| Formula | Symmetry | System | Method | Remark | (0/+1) charge transition level above the VBM [eV] |
|---|---|---|---|---|---|
| Sr3Y2CuBi2O12 | C2 | interstitial O | ML-hybrid DFT (HSE06) | further charges may be stable | 0.87 |
| HgCd3Te4 | P-43m | interstitial H | ML-hybrid DFT (HSE06) | further charges may be stable | 1.11 |
| Fe4LaAgS8 | #70 | vacancy on the Ag sublattice | ML-DD-RSH-CAM | further charges may be stable | 0.25 |
| AlGaO3 | #33 | N dopant on an O site | ML-r2SCAN with HSE06 band edges | further charges may be stable | 1.28 |
| SnAuSc | #216 | Sb dopant on a Sn site | ML-r2SCAN with HSE06 band edges | further charges may be stable | 0.27 |
| MoW7Se16 | #187 | F dopant on a Se site | ML-hybrid DFT (HSE06) | further charges may be stable | 0.59 |
| ZrAlCuSe4 | #74 | Si dopant on an Al site | ML-DD-RSH-CAM | further charges may be stable | 0.84 |
| Mg2CeH7 | #92 | N dopant on a Mg site | ML-r2SCAN with HSE06 band edges | further charges may be stable | 1.24 |
| Al4Sb3P | #121 | Si dopant on a Sb site | ML-hybrid DFT (HSE06) | further charges may be stable | 0.01 |
| Ag2GeTe3 | #36 | vacancy on the Te sublattice | ML-hybrid DFT (HSE06) | further charges may be stable | 0.04 |
| strontium orthoborate | #58 | Be dopant on a B site | ML-PBE0 | further charges may be stable | 1.03 |
| Ca7Ta2Zn3Bi4O24 | Pc | O vacancy | ML-r2SCAN with HSE06 band edges | further charges may be stable | 0.92 |
| indium(III) antimonide | #216 | Li in an interstitial position | ML-hybrid DFT (HSE06) | further charges may be stable | 0.42 |
| MgNa2Si | #215 | Zn dopant on a Na site | ML-hybrid DFT (HSE06) | further charges may be stable | 0.52 |
| CuAlSeS | I212121 | S on Cu's site | ML-hybrid DFT (HSE06) | further charges may be stable | 0.30 |
| BiAl2As | #122 | Bi self-interstitial | ML-r2SCAN+rVV10 with HSE06 band edges | further charges may be stable | 0.68 |
| AlLiTeSe | #24 | Zr dopant on a Li site | ML-hybrid DFT (HSE06) | further charges may be stable | 2.25 |
| samarium selenite | #62 | vacancy on the O sublattice | ML-r2SCAN with HSE06 band edges | further charges may be stable; 4f levels left out | 2.10 |
| germania | #152 | Cl dopant on an O site | ML-hybrid DFT (HSE06) | further charges may be stable | 4.49 |
| GaVO4 | I41/a | V on Ga's site | ML-hybrid DFT (HSE06) | further charges may be stable | 2.22 |
| Hg2Ga4Mg9Se9S6 | #3 | Sb dopant on a Mg site | ML-hybrid DFT (HSE06) | further charges may be stable | 1.42 |
| Cu2AuPS4 | I-42m | S on Au's site | ML-r2SCAN+rVV10 with HSE06 band edges | further charges may be stable | 0.43 |
| NbBaSbO6 | #163 | Mn dopant on a Sb site | ML-r2SCAN with HSE06 band edges | further charges may be stable | 1.10 |
| tetragonal double perovskite WCaSr2O6 | - | Tm dopant on a Ca site | ML-r2SCAN with HSE06 band edges | further charges may be stable; 4f levels left out | 4.06 |
| IrBi3O6 | #148 | vacancy on the O sublattice | ML-DD-RSH-CAM | further charges may be stable | 1.09 |
| Rb2PdF6 | Fm-3m | interstitial H | ML-DD-RSH-CAM | further charges may be stable | 4.50 |
| niobium(V) oxide | #12 | Ti dopant on an O site | ML-hybrid DFT (HSE06) | further charges may be stable | 3.57 |
| AlF3 | Cmcm | interstitial H | ML-hybrid DFT (HSE06) | further charges may be stable | 6.99 |
| MgSiAs2 | Pna21 | P on Si's site | ML-hybrid DFT (HSE06) | further charges may be stable | 1.41 |
| Bi3O4Br | #63 | vacancy on the O sublattice | ML-hybrid DFT (HSE06) | further charges may be stable | 2.43 |
| BaAlIO6 | P312 | Mo on Al's site | ML-DD-RSH-CAM | further charges may be stable | 4.07 |
| Bi6ZrO16P2 | #5 | Nb dopant on a Zr site | ML-DD-RSH-CAM | further charges may be stable | 3.70 |